| formula | symmetry | theory | Im ε_inter at ħω = 1.25 eV |
|---|---|---|---|
| C₂NiAl | P4/mmm | ML-r2SCAN | 12.9 |
| ScZrAu₄ | P4/mmm | ML-r2SCAN | 17.9 |
| MnNi₅Zn₆ | Immm | ML-r2SCAN | 23.1 |
| Cu₄InSi | Cmcm | ML-r2SCAN | 30.1 |
| ZrTi₂Pd₉ | P4/mmm | ML-r2SCAN | 30.5 |
| Ta₁₂Sn₃As | Pmmm | ML-r2SCAN | 28.5 |
| Pt₃Al₇ | C2/m | ML-r2SCAN | 25.6 |
| Ni₂Rh₃Ir | P4/mmm | ML-r2SCAN | 59.4 |
| Y₂Co₂Sn₃ | Cmcm | ML-r2SCAN | 21.8 |
| Sr₃Zn₄Rh₄ | Immm | ML-r2SCAN | 29.6 |
| RuW₅N₆ | I4/mmm | ML-r2SCAN | 40.5 |
| LaCu2Sn | P63/mmc | ML-r2SCAN | 14.7 |
| CaAu5In | I-4m2 | ML-r2SCAN | 33.2 |
| Sr₂YbIn₂Pt₂Rh₂ | C222₁ | ML-r2SCAN | 25.3 |
| Zn₂RuRh | P6̄m2 | ML-r2SCAN | 32.7 |
| U4ZnP | I422 | ML-r2SCAN | 55.2 |
| Ti5Sb3S | P63/mcm | ML-r2SCAN | 31.1 |
| NbMnV₄ | F4̄3m | ML-r2SCAN | 46.5 |
| La₂ScGa₂ | C2/m | ML-r2SCAN | 29.9 |
| Ba3Rh2As4 | C2/m | ML-r2SCAN | 16.5 |
| NiCu₄Hf | C2/m | ML-r2SCAN | 26.6 |
| Sr₂Ge₃Al₄Sb | P4̄m2 | ML-r2SCAN | 11.0 |
| FeNi31 | I4/mmm | ML-r2SCAN | 30.0 |
| ErTa₃Cr₄Co₁₆ | P1̄ | ML-r2SCAN | 43.8 |
| NiSiVO | P4/nmm | ML-r2SCAN | 20.6 |
| La₄GeSb₂O | I4̄m2 | ML-r²SCAN+rVV10 | 10.9 |
| Cs₁₅Sn₄ | I4̄3d | ML-r2SCAN | 7.2 |
| Sr₅Ca₁₀Mg₃Fe₆ | R3m | ML-r2SCAN | 20.1 |
| HfTa₅ | Cmmm | ML-r2SCAN | 16.1 |
| Y4AlIn6Fe9 | F-43m | ML-r2SCAN | 28.1 |
| Co₄PtS₈ | C2/m | ML-r2SCAN | 17.8 |
| Ba₂Pt₆AsB | R3̄m | ML-r2SCAN | 24.9 |